Estimates, from a fitted model

# ML-estimated band gap energy [eV]
Na2Er2Ti3O10 = 3.43
Cs2Sn3(SbO5)2 = 3.30
Ag1.62Na1.38YCl6 = 4.23
Al2Se0.6O2.4 = 4.64
Fe2BP2.8As0.2O12 = 3.40
FeIn2PbS5 = 1.13
CsK2As = 0.90
Cs2ReI6 = 1.54
CsZnCrF6 = 4.27
K2CuPS4 = 2.69
I4_1/acd Ag0.1Li0.9EuPS4 = 2.36
Rb3MgZn3SnN5 = 1.80
AgLuSeTe = 1.38
RbAsSi2O7 = 5.82
Cd2Ge0.14Si0.86 = 0.58
La0.882Bi0.098FeO3 = 2.15
Zn0.38Mg0.62Ga2O4 = 4.87
Cr2Pb2O7 = 2.12
Rb0.2K0.8PH2O4 = 7.16
Gd0.04Sm0.96Cu3S3 = 1.68
Hg0.04Cd0.96Al2S4 = 3.79
SbH56N4C24I9 = 2.02
Eu3Ag2Ge1.4Si0.6Se8 = 1.96
Cu0.552Mg0.368Ga2O4 = 2.86
NaCaCO3F = 6.78
AgCN0.2Br0.8O = 3.14
Cmcm RbBr0.3I0.7 = 5.82
KSb(MoO4)2 = 3.08
Ag2In2SiS6 = 2.41
Cd3As1.6P0.4 = 0.12
Se0.95S0.05 = 1.91
Cu0.93Fe0.07O = 1.49